{"formula": "Zr5Mg9Ra6Sb9O7", "sg": "I4/mmm", "case": "neutral Mg-site vacancy, Mg-rich", "xc": "ML-r²SCAN", "ΔE_f [eV]": 0.5}
{"formula": "TaNpCsO6", "sg": "P1", "xc": "ML-r²SCAN", "modulus of rigidity [GPa]": 34}
{"formula": "interface between a-B0.6Ga0.4O1.5 and WS2 monolayer", "xc": "ML-r2SCAN with hybrid band edges", "remark": "a learned potential made the glass; this method failed a lab check", "band offset CBM(insulator) − CBM(semiconductor) [eV]": 1.2}
{"formula": "In5SiAs4P", "sg": "Cm", "xc": "ML-r2SCAN and r2SCAN+rVV10", "ε_s": 15}